Estimates for ideal, clean interfaces

cubic TmAu (111) on top of cubic FeRh (110); ML-r2SCAN+rVV10; work per unit area to separate the interface into two free surfaces 2.9 J m-2
Mo (110)/LiGaO2 (010) interface; ML-r2SCAN+rVV10 (remark: this method failed a lab check: a work of adhesion's change between two substrates); reversible work per unit area to separate the interface into two free surfaces 2.1 J m-2
RuAl (110)/corundum-structured In2O3 (01−12) interface; ML-r2SCAN+rVV10 (remark: this method failed a lab check: a work of adhesion's change between two substrates); reversible work per unit area to separate the interface into two free surfaces 2.2 J m-2
hexagonal TiB2 (0001) on top of CsCl-type HoHg (111); ML-r2SCAN+rVV10; work per unit area to separate the interface into two free surfaces 3.9 J m-2
tetragonal NbTe4 (100) on top of bcc Nb (110); ML-r2SCAN+rVV10; work per unit area to separate the interface into two free surfaces 2 J m-2
Pbcm CaNb2O4(011) on Pmc21 ScAlN2(110) [wurtzite (10-10)]; ML-r2SCAN+rVV10; work per unit area to separate the interface into two free surfaces 2.4 J m-2
fcc Pt (100) on top of ferroelectric orthorhombic HfO2 (100); ML-r2SCAN+rVV10 (remark: this method failed a lab check: work of separation); work per unit area to separate the interface into two free surfaces 1.5 J m-2
P63/mmc AuSn(0001) on P21/m PbTi3O7(100); ML-r2SCAN+rVV10 (remark: this method failed a lab check: work of separation); work per unit area to separate the interface into two free surfaces 0.7 J m-2
monoclinic NbSb2 (10-1) on top of NaCl-type LaBi (100); ML-r2SCAN+rVV10; work per unit area to separate the interface into two free surfaces 0.8 J m-2
Cmcm HfSi2(001) on Pmn21 Te2SO7(110); ML-r2SCAN+rVV10 (remark: this method failed a lab check: work of separation); work per unit area to separate the interface into two free surfaces 1.5 J m-2
Li (110)/O-terminated PtCoO2 (01−11) interface; ML-r2SCAN+rVV10 (remark: this method has passed no lab check, and failed one on pairs that react); reversible work per unit area to separate the interface into two free surfaces 3.5 J m-2
I4/m Nb5Se4(110) on Pm-3m ZrIr3(100); ML-r2SCAN+rVV10; work per unit area to separate the interface into two free surfaces 2.8 J m-2
cubic SrMg (100) on top of hcp Er (0001); ML-r2SCAN+rVV10; work per unit area to separate the interface into two free surfaces 1.8 J m-2
tetragonal TiAl3 (001) on top of cubic TiRu (110); ML-r2SCAN+rVV10; work per unit area to separate the interface into two free surfaces 4.1 J m-2
Re(0001) on KCl(110) (rock salt structure); ML-r2SCAN+rVV10 (remark: this method failed a lab check: a work of adhesion's change between two substrates); reversible work per unit area to separate the interface into two free surfaces 0.5 J m-2
tetragonal TaAs (101) on top of trigonal HfTe2 (0001); ML-r2SCAN+rVV10; work per unit area to separate the interface into two free surfaces 0.4 J m-2
hexagonal LaZn5 (0001) on top of tetragonal Sr3SiO5 (110); ML-r2SCAN+rVV10 (remark: this method failed a lab check: work of separation); work per unit area to separate the interface into two free surfaces 1.3 J m-2
Im-3m W(111) on R-3c Ga2O3(0001); ML-r2SCAN+rVV10 (remark: this method failed a lab check: work of separation); work per unit area to separate the interface into two free surfaces 2.5 J m-2
tetragonal InGaSb2 (001) [zincblende (100)] on top of rhombohedral CuAlO2 (01-12); ML-r2SCAN+rVV10; work per unit area to separate the interface into two free surfaces 0.5 J m-2
Ti(0001) on InTaO4(−111) (wolframite structure); ML-r2SCAN+rVV10 (remark: this method failed a lab check: a work of adhesion's change between two substrates); reversible work per unit area to separate the interface into two free surfaces 3.6 J m-2
Ca(111) on MoO2(100) (tugarinovite structure); ML-r2SCAN+rVV10 (remark: this method has passed no lab check, and failed one on pairs that react); reversible work per unit area to separate the interface into two free surfaces 2.6 J m-2
P4mm BaTiO3(110) on Fd-3m Si(100); ML-r2SCAN+rVV10; work per unit area to separate the interface into two free surfaces 2.2 J m-2
Fm-3m SrO(100) on R-3m Sb2Te3(0001); ML-r2SCAN+rVV10; work per unit area to separate the interface into two free surfaces 0.4 J m-2
CsCl-type TbZn (100) on top of rhombohedral Ni3C (11-23); ML-r2SCAN+rVV10; work per unit area to separate the interface into two free surfaces 4.3 J m-2
TiSi2 (010) (Fddd) on top of α-Ta (110); ML-r2SCAN+rVV10; work per unit area to separate the interface into two free surfaces 4.1 J m-2
cubic ScPdSb (110) on top of cubic YNiBi (100); ML-r2SCAN+rVV10; work per unit area to separate the interface into two free surfaces 1.8 J m-2
orthorhombic Ba2PdF6 (100) on top of cubic CsAu (100); ML-r2SCAN+rVV10; work per unit area to separate the interface into two free surfaces 0.6 J m-2
I4/mmm La2BiO2(101) on P63mc ZnO(11-20); ML-r2SCAN+rVV10 (remark: this method failed a lab check: work of separation); work per unit area to separate the interface into two free surfaces 1.3 J m-2
Sr (111)/V-terminated V2AlC (0001) interface; ML-r2SCAN+rVV10 (remark: this method has passed no lab check, and failed one on pairs that react); reversible work per unit area to separate the interface into two free surfaces 1.9 J m-2
cubic Nb3Pt (110) on top of rhombohedral Ba3Nb2O8 (0001); ML-r2SCAN+rVV10 (remark: this method failed a lab check: work of separation); work per unit area to separate the interface into two free surfaces 1.3 J m-2
P63/mmc Tm(0001) on Pnma IrSi(101); ML-r2SCAN+rVV10; work per unit area to separate the interface into two free surfaces 4 J m-2
D03 LaMg3 (110) on top of tetragonal Si3Ge (110) [diamond structure (100)]; ML-r2SCAN+rVV10 (remark: this method failed a lab check: work of separation); work per unit area to separate the interface into two free surfaces 2.4 J m-2